Neural-network predictions for possibly hypothetical materials

ML-r²SCAN with spin–orbit coupling run on C8H16Cl2N4O2 in P1 finished: valence spin splitting coefficient α = 0.0785 eV Å
ML-r²SCAN+rVV10 run on Mn3CdI4 in C2/m finished: cohesive energy = 2.65 eV/atom
ML-DFT (r2SCAN) run on LaHfAu2Ge2 in P2/c finished: resistivity times mean free path along worst axis = 44.4 ×10⁻¹⁶ Ω m²
ML-r²SCAN with spin–orbit coupling run on SrSiCl6 in R-3 finished: valence spin splitting coefficient α = 0.0000 eV Å
ML-DFT (r2SCAN) run on RbBa4P3 in P4/mmm, at 300 K finished: lattice thermal conductivity in 100 nm grains = 0.89 W/(m K)
ML-DFT (r2SCAN) run on W4CoBi in Pnma finished: volume = 18.1 Å³/atom
ML-DFT (r2SCAN) run on La6Zn2O6Te2S3 in I-4m2 finished: net moment = 0.000 μB/atom
ML-DFT (r2SCAN) run on Y3N2S in P-3m1 finished: universal anisotropy index = 0.066
ML-DFT (r2SCAN) run on Al2Cd3Fe9Re6Rh20 in P4/mmm finished: reflectance (550 nm) = 62.7 %
ML-DFT (r2SCAN) run on ordered In0.125Ga0.875N in Cc, neutral gallium vacancy, in the gallium-rich limit finished: unrelaxed formation energy = 8.0 eV
ML-DFT (r2SCAN) run on Ba3TeO6 in P21/c finished: estimated gap slope with log volume = -6.08 eV
ML-DFT (r2SCAN) run on TaMnAl in P-62m finished: formation energy with spin-orbit coupling = -0.18 eV/atom